Formula; Space group; Case; Method; Remark; Result
BaAu2P4(001) [Fddd]/AgGaS2(101) [I-42d] heterointerface; -; -; ML-r2SCAN+rVV10 with HSE06 band edges; -; valence offset (film less substrate) 0.88 eV
VNiTe5 homobilayer; -; -; ML-r2SCAN+rVV10; this method failed a lab check; work of separation 0.374 J/m²
glassy Sn0.93B0.07O1.503N0.308; -; -; ML-r2SCAN+rVV10; a learned potential made the glass; formation energy -1.54 eV/atom
PtSn2 on GaN(10-10); -; -; ML-DFT-r2SCAN; -; interface energy 1.54 J/m²
BeNiSi4; I4/mcm; -; ML-DFT-r2SCAN; -; energy of formation -0.03 eV/atom
Ag(111) [Fm-3m]/HgCdTe2(100) [P-4m2] [zincblende (110)] stack; -; -; ML-r2SCAN+rVV10; this method failed a lab check; work of separation 0.99 J/m²
glassy (B2O3)0.538(TeO2)0.292(SiO2)0.169; -; -; ML-r2SCAN with HSE06's shift; "a learned potential made the glass; this method failed a lab check"; estimated Tauc gap 4.47 eV
AuAcO2; R-3m; -; ML-DFT-HSE06; -; estimated band gap 3.66 eV
RuCu2La4; I-42d; -; ML-DFT-r2SCAN; -; shear modulus 13.0 GPa
FeAl4Ta4Hf2C8; Immm; (112) face; an ML model of the study of adsorption in HSE06 (starting from r2SCAN's structures); -; adsorption energy of O by HSE06 -1.54 eV
Hg4In3Zn2Na3S12; P-1; neutral V_S defect, S-rich conditions; ML-r2SCAN+rVV10; -; defect formation energy 1.49 eV
LiB24N24; P2/m; -; ML-DFT-r2SCAN; -; estimated band gap 0.00 eV
glassy Hf6Te78S16 (at.%); -; -; ML-r2SCAN+rVV10; a learned potential made the glass; Young's modulus 20.0 GPa
In4Ca9N; I4/m; neutral V_In defect, In-rich conditions; ML-DFT-r2SCAN; -; defect formation energy 1.47 eV
Bi5InZn6TeP2; P21; -; ML-r2SCAN+rVV10; -; shear modulus 24.1 GPa
GaV; Cmcm; (100) face; ML-DFT-r2SCAN; -; work function 4.14 eV